Read every value below as a machine-learned estimate of what the stated method would give, not as a calculation or measurement. Some random noise has been added.

Going by ML-predicted r2SCAN+rVV10, the separation energy per unit area (after relaxation, impurity kept on the side that minimizes the energy) for an overlayer of Pd(001) on wurtzite-type ZnO(10-10) with F at an areal density of 3.6 nm^-2 at the buried interface (remark: this method failed a lab check: a work of adhesion's change between two substrates) should be 1.2 J/m².
Method: ML-predicted r2SCAN; property: interfacial work of separation (both surfaces relaxed, impurity retained by the one that binds it more strongly); structure: Os(0001) on B-ended aluminium diboride-type TiB2(0001) with 0.67 ML of Cl trapped beneath the film (remark: not checked against measurements); value: about 0.5 J/m2.
System: the nearest-neighbour configuration of an interstitial Al atom and Cr at a site normally held by Cu in cuprite Cu2O; functional: ML-predicted HSE06; association energy (energy released on pairing, with all species neutral): 1.3 eV.
For Zn on a host lattice site sitting between the Ba (bcc) film and the Si(001) surface (remark: an idealized interface), ML-predicted r2SCAN gives the minimum segregation energy (interface minus semiconductor interior, at the most favourable site) as -1.6 eV.
Going by ML-predicted r2SCAN+rVV10, the relaxed work of separation (cost per unit area of detaching the film, with the impurity on the more favourable face) for W(110)/Mo-ended Mo2B(001) (CuAl2 structure) with Cr at 0.56 monolayer coverage between film and substrate (remark: this method has passed no lab check, and failed one on pairs that react) should be 5.1 J/m2.
Next is an interstitial C atom at the junction of C49-TiSi2 and Ge(111) (remark: an idealized interface), where ML-predicted r2SCAN puts the bulk-to-interface segregation energy at about -3.6 eV.
For Zr occupying one Si site directly beside Nb occupying one Si site in SiGe, ordered as zinc blende (the real alloy is random), we find the ML-predicted HSE06 defect-pair binding energy (all species neutral, positive for attraction) to be 0.61 eV.
Using ML-predicted r2SCAN, we find that the segregation energy per dopant atom for P on a host lattice site at the buried interface of Hf3Si2-covered Si(001) (remark: an idealized interface) is -0.8 eV.
Result for Pd(001) deposited over F at a coverage of 0.83 ML on baddeleyite-type HfO2(-111) (remark: not checked against measurements), ML-predicted r2SCAN level, film-substrate work of separation (including relaxation, with the impurity remaining on the surface where it is more stable): 1.3 J/m2.
The short answer is that the ML-predicted HSE06 association energy (energy released on pairing, with all species neutral) for substitutional C on the O site directly beside the Cr-on-Ti substitution in TiO2 (I41/amd) is 1.93 eV.
Property: segregation energy (best interface site versus semiconductor bulk, negative values favour pile-up); system: S at an interstitial site located at the Ge(001)/amorphous Al0.8Y0.2O1.5 boundary (remark: an idealized interface; a learned potential made the glass); ML-predicted r2SCAN value: -1.68 eV.
The short answer is that the ML-predicted HSE06 neutral complex binding energy for the Ba_Al substitutional defect and C at a site normally held by As on neighbouring sites in AlAs is about 0.3 eV.
Method: ML-predicted r2SCAN; property: segregation energy (best interface site versus semiconductor bulk, negative values favour pile-up); structure: Fe at an interstitial site at the plane of contact between PdCu3 (relaxed from COD 5910109) and Si(111) (remark: an idealized interface); value: about -2.11 eV.
With ML-predicted r2SCAN+rVV10, the impurity-modified work of separation for Sc(0001) on Ta-ended CuAl2-type Ta2B(001) with Cl at 0.85 monolayer coverage where the two meet (remark: this method has passed no lab check, and failed one on pairs that react) is 0.58 J/m2.
The separation energy per unit area (after relaxation, impurity kept on the side that minimizes the energy) obtained with ML-predicted r2SCAN for the Al(111)/MgB-ended aluminium diboride-type MgB2(10-14) interface after the addition of 1.9 atoms/nm² of Si (remark: not checked against measurements) is about 1.7 J/m2.
Note on a single P atom replacing As adjacent to substitutional Fe on the Ga site in GaAs (F-43m): neutral-state binding energy with ML-predicted HSE06 is about 0.42 eV.
